* Rb3PbNp2O9 (P-3m1): ML-r2SCAN meta-GGA shear elastic modulus 53 GPa
* lead telluride (100)/trigonal germanium dioxide (011̄1) heterojunction, coincidence cell 2: ML-r2SCAN+rVV10 with HSE06 band edges VBM of PbTe relative to GeO₂ 3.5 eV
* amorphous Ga18As7Te60S15: ML-HSE06 hybrid DFT (remark: a learned potential made the glass) estimated bandgap without tail states 1.4 eV
* C₃₄H₂₆ (P1̄, triclinic): ML-r2SCAN+rVV10 average lattice thermal conductivity κL at 300 K without isotope scattering (Boltzmann transport equation, r2SCAN) 2.2 W/(m·K)
* MgO₂H₂(0001)/zinc ferrite (111) heterojunction: ML-r2SCAN+rVV10 with HSE06 band edges VBM of MgO₂H₂ relative to ZnFe₂O₄ -2.0 eV
* amorphous Sn₀.₆₉Sr₀.₃₁Ox: ML-r2SCAN+rVV10 (remark: a learned potential made the glass) volumetric mass density 5.8 g/cm³
* La2AgGa (Amm2): ML-r2SCAN meta-GGA shear elastic modulus 15 GPa
* P₃AlN (Cmcm, orthorhombic), (1 3 1) surface plane: ML-r2SCAN meta-GGA surface energy 0.5 J/m2
* Pd₆InBi₁₁ (Cm, monoclinic): ML-r2SCAN meta-GGA formation energy per atom -0.2 eV atom⁻¹
* O4Rh4Ge3 (C2/c): ML-r2SCAN meta-GGA estimated bandgap energy 0.0 eV
* Sr5CaS6 (C2/m): ML-r2SCAN+rVV10 electron effective mass 0.4 m_0
* Ta₂W₁₅In₂Sb (I4̄m2, tetragonal): ML-r2SCAN meta-GGA shear elastic modulus 109 GPa